Throughout this document, values are a machine-learned model's estimates of what the named functional would produce, not calculations or measurements. Some random noise has been added.

With exchange and correlation described by ML-predicted DFT (r2SCAN), the best-site segregation energy for the nickel interstitial at the junction of a-TiO₂ and Ge(001) (remark: an idealized interface; a learned potential made the glass) is about -0.24 eV.
With exchange and correlation described by ML-predicted hybrid DFT (HSE06), the binding energy of the complex (positive = bound) for neutral pair from neutral constituents for interstitial Mn next to interstitial Ta in zinc-blende GaAs (F-43m) is 1.68 eV.
As for Mo(110) in contact with Hf-terminated SrHfO₃(101) across an interface containing hydrogen at a coverage of 0.22 ML (remark: not checked against measurements), the film-substrate work of separation (including relaxation, with the impurity remaining on the surface where it is more stable) with ML-predicted DFT (r2SCAN) comes out at 1.1 J/m^2.
For an extra zirconium atom between lattice sites in the interfacial region of Nb₃In (relaxed from COD 1538629)/Si(111) (remark: an idealized interface), we find the ML-predicted DFT (r2SCAN) segregation energy (dopant energy at the best interface site minus that inside the semiconductor) to be about -2.7 eV.
For the vacancy-dopant cluster Mg4V in diamond cubic silicon (Fd-3m) with a single sulfur interstitial attached, the interstitial trapping energy (energy before capture minus energy after, neutral charge states throughout) at the ML-predicted hybrid DFT (HSE06) level of theory is 4.7 eV.
Note on Al₃Sc(111) deposited over nitrogen at a dose of 3.6e14 cm^-2 on B-terminated HfB₂(0001) (remark: this method has passed no lab check, and failed one on pairs that react): film-substrate work of separation (including relaxation, with the impurity remaining on the surface where it is more stable) with ML-predicted r2SCAN+rVV10 is 3.34 J/m^2.
At the ML-predicted hybrid DFT (HSE06) level, the pair binding energy for neutral pair from neutral constituents (positive if bound) for a defect pair of a zirconium interstitial and lanthanum incorporated on the germanium sublattice in zinc-blende SiGe (compositionally ordered alloy) is about 2.6 eV.
System: the Ru(0001)-on-LiAlO₂(100) interface carrying 9.4e14 chlorine atoms per square centimetre (remark: not checked against measurements); functional: ML-predicted DFT (r2SCAN); relaxed interfacial work of separation: 0.2 J/m^2.
Using ML-predicted r2SCAN+rVV10, we find that the interfacial work of separation (both surfaces relaxed, impurity retained by the one that binds it more strongly) for CoAl(110) in contact with TiC(001) across an interface containing carbon at a coverage of 0.40 ML (remark: this method has passed no lab check, and failed one on pairs that react) is 4.1 J/m^2.
In the ML-predicted hybrid DFT (HSE06) description of substitutional beryllium on the silicon site next to substitutional vanadium on the germanium site in zinc blende Si0.5Ge0.5 (chemically ordered alloy), the E_bind (neutral pair from neutral constituents, positive means attraction) is about 0.9 eV.
For a system consisting of the Ag–Na complex (Ag<sub>Ge</sub>–Na<sub>i</sub>) in α-Ge, the ML-predicted hybrid DFT (HSE06) binding energy E<sub>b</sub> (positive if bound) for neutral defects is 1.3 eV.
For the lithium interstitial in the interfacial region of a-Dy₂O₃/SiGe(001) (remark: an idealized interface; a learned potential made the glass), the segregation energy (energy change on moving the dopant from inside the semiconductor to its most stable interface site) expected from ML-predicted DFT (r2SCAN) is about -1.86 eV.
For the N_i defect held at the vacancy-dopant cluster NV in Ge (remark: all defects neutral), ML-predicted hybrid DFT (HSE06) gives the incremental interstitial binding energy as about 3.4 eV.
Our ML-predicted r2SCAN+rVV10 estimate of the work of separation (relaxed separated slabs minus the joined interface, per unit area, with the impurity on its preferred side) for an overlayer of Re(0001) on Ta-terminated Ta₂B(001) with 1.1e15 manganese atoms per square centimetre at the buried interface (remark: this method has passed no lab check, and failed one on pairs that react) is 5.0 J/m^2.
Property: work of adhesion (energy per area to part the interface into relaxed surfaces, leaving the impurity where the energy is lower); system: polar orthorhombic hafnia-structured ZrO₂(100) coated with Ni(111), with an amount of carbon equivalent to 1/3 ML at the boundary (remark: not checked against measurements); ML-predicted DFT (r2SCAN) value: 1.2 J/m^2.
